A fitted model's guesses for real and hypothetical materials

Crystal; Symmetry; System; Functional; Remark; Result
monolayer HfS2 on Sn(101); -; -; ML-r2SCAN+rVV10; -; work per unit area to rigidly separate the interface 0.39 J/m²
platinum dialuminide/In2AsP(001) Schottky junction; -; -; ML-r²SCAN; -; interface energy per unit area 0.83 J/m²
Sr0.5Pb0.5Zr0.5Hf0.5O3/sodium antimonate heterojunction, strained to LaAlO3 (001); -; -; an ML model of a dielectric-dependent hybrid+SOC; this method failed a lab check; valence band offset E_v(Sr0.5Pb0.5Zr0.5Hf0.5O3) − E_v(NaSbO3) 2.07 eV
trigonal Br6SnTh; No. 163; -; ML-r2SCAN and r2SCAN+rVV10; -; static ε_r 14.5
orthorhombic HgNiO6Os; No. 43; neutral Ni vacancy (VNi), Ni-rich conditions; ML-r2SCAN+U; -; defect formation energy 4.22 eV
Cs2MgCl4; R-3m; -; ML-r²SCAN; -; estimated band gap E_g 5.71 eV
cubic Co2IrMn; No. 225; -; ML-r²SCAN; -; bulk modulus B_0 206 GPa
rhombohedral O2RbTm; No. 166; Zr dopant on a Tm site (ZrTm); ML-DD-RSH-CAM; "further charges may be stable; 4f levels left out"; charge-state transition level (1+/0) referenced to the VBM 6.16 eV
orthorhombic Mg2N3P; No. 36; P-on-Mg antisite (PMg); ML-DD-RSH-CAM; further charges may be stable; charge-state transition level (0/1−) referenced to the VBM 4.31 eV
orthorhombic HfRh3Sc2; No. 65; -; ML-r²SCAN; -; plasma frequency ω_p 5.30 eV
NiAs2 on GaAs(001); -; -; ML-r2SCAN with HSE06 band edges; this method failed a lab check; Schottky barrier to the conduction band 0.84 eV
glassy Si0.78La0.22O1.89; -; -; ML-r²SCAN; a learned potential made the glass; energy of formation per atom -3.09 eV per atom
amorphous W85La15 oxynitride with 70% N; -; -; ML-r2SCAN+rVV10; a learned potential made the glass; density 8.63 g/cm3
bilayer CrTe3; -; -; ML-r2SCAN+rVV10; this method failed a lab check; work of separation W_sep 0.417 J/m²
cubic zinc sulfide (110)/orthorhombic germanium monosulfide (001) heterojunction, fit 2; -; -; ML-r2SCAN+rVV10 with HSE06 band edges; -; valence band offset E_v(ZnS) − E_v(GeS) -1.12 eV
Cs3Sr2US6; C2/m; -; ML-r2SCAN and r2SCAN+rVV10; -; high-frequency dielectric constant ε_∞ 4.27
hexagonal Co2PaZn; No. 194; (0001) facet; ML-RPBE; -; ΔE_H (RPBE) -0.53 eV
vanadium/Ga2AsSb(001) Schottky junction; -; -; ML-r²SCAN; -; interface energy per unit area 0.36 J/m²
amorphous Ga32In31Zn26Si11 oxide; -; -; ML-r2SCAN+rVV10; a learned potential made the glass; E-modulus 99 GPa
BeSnAsP; I212121; Cr on Sn's site; ML-HSE; further charges may be stable; charge-state transition level (0/1−) referenced to the VBM 0.46 eV
monoclinic Dy2MgMnO6; No. 14; -; ML-PBE0; without LO-TO splitting; highest-frequency Γ mode without LO–TO splitting 687 cm-1
In0.125Ga0.875As0.625Sb0.375/aluminum antimonide heterojunction, strained to InP (001); -; -; ML-HSE06+SOC; this method failed a lab check; conduction band offset E_c(AlSb) − E_c(In0.125Ga0.875As0.625Sb0.375) 0.51 eV
glassy Si0.38Al0.34Sc0.28O1.69; -; -; ML-r²SCAN; a learned potential made the glass; estimated energy gap including band tails 4.27 eV
orthorhombic K2Mo2O7; No. 64; -; ML-r²SCAN; -; estimated band gap E_g 3.95 eV